Machine-learning estimates, not calculations

With ML-estimated r2SCAN+rVV10, we obtain for P4/nmm SmSF(001) on P63/mmc MoSe2(0001) a work of separation per unit area of 0.29 J m⁻².
With ML-estimated r2SCAN+rVV10, we obtain for a tantalum carbide (100)/Ni2In3(01-11) stack a work of separation per unit area of 2.1 J m⁻².
With ML-estimated r2SCAN+rVV10, we obtain for a SRO(010)/ytterbium(100) stack a work of separation per unit area of 4.49 J m⁻².
Calculations on Cmc21 Ag5SbS4(010) on R-3 ZnSnF6(01-12) with ML-estimated r2SCAN+rVV10 yield a work of separation per unit area of 0.4 J m⁻².
Calculations on a gallium germanium telluride (0001)/Ba2ZrS4(001) stack with ML-estimated r2SCAN+rVV10 yield a work of separation per unit area of 0.28 J m⁻².
Calculations on an iron(100)/titanium trialuminide (001) stack with ML-estimated r2SCAN+rVV10 yield a work of separation per unit area of 4.31 J m⁻².
With ML-estimated r2SCAN+rVV10, we obtain for a Pd20Te7(11-20)/sodium lutetium sulfide (0001) stack (remark: this method failed a lab check: work of separation) a work of separation per unit area of 0.82 J m⁻².
With ML-estimated r2SCAN+rVV10, we obtain for a Bi4Se3(0001)/scandium diboride (11-20) stack a work of separation per unit area of 1.8 J m⁻².
Calculations on Pm-3m FeRh(110) on R-3m RbHoSe2(0001) with ML-estimated r2SCAN+rVV10 (remark: this method failed a lab check: work of separation) yield a work of separation per unit area of 0.35 J m⁻².
With ML-estimated r2SCAN+rVV10, we obtain for a LiTa3O8(110)/rubidium hexachloroplumbate (110) stack a work of separation per unit area of 0.27 J m⁻².
Calculations on Pm-3n W(100) on C2/m Hf2Te(100) with ML-estimated r2SCAN+rVV10 yield a work of separation per unit area of 3.11 J m⁻².
Calculations on a sodium(110)/palladium(111) stack with ML-estimated r2SCAN+rVV10 yield a work of separation per unit area of 1.99 J m⁻².
Calculations on a trinickel phosphide (100)/tetragonal germanium dioxide (100) stack with ML-estimated r2SCAN+rVV10 (remark: this method failed a lab check: work of separation) yield a work of separation per unit area of 1.48 J m⁻².
With ML-estimated r2SCAN+rVV10, we obtain for P6/mmm SrAg5(0001) on Pm-3m PrB6(111) a work of separation per unit area of 1.63 J m⁻².
Calculations on a germanium(110)/calcium titanate (010) stack with ML-estimated r2SCAN+rVV10 yield a work of separation per unit area of 0.77 J m⁻².
With ML-estimated r2SCAN+rVV10, we obtain for a discandium carbide (10-10)/SrGa4(103) stack a work of separation per unit area of 1.96 J m⁻².